Estimates, from a fitted model

Each compound, then its ML-estimated Debye temperature [K]
YbPbBr2 | 127
CsRu2P2 | 262
Fe3Ir | 354
Li2Re3Se6 | 204
TaGePd2 | 184
Zr3B2 | 441
InSi3Ir | 343
Sr5In4Bi5 | 147
B2Fe3Lu | 458
GeNi2 | 339
NdFe2Si2 | 416
YbTlPt4 | 209
Ti17Si3Ge2C12 | 755
Pd0.6Ni0.4 (#225) | 329
Ce2PdAs3 | 255
PIr | 344
Ir0.8918Hf0.0182Se2 | 243
Cu0.6Al0.0072Ga0.2328Sn0.16 (#194) | 296
YGa4.5In0.5Co | 365
SmFeP | 355
SrSi3Ir | 338
SrSiP2 | 330
FePt2B2C | 360
ordered CoSi0.5Ge1.5 | 417
YbTc2 | 224
Rb5InSn8 | 145
Mn3Ge0.8Sn0.2 | 368
Al2Fe | 596
Rh6Mo6Si | 412
ZrTi2 | 305
Zr5Ge2.44Ru0.56 | 318
Bi3Pt (#204) | 139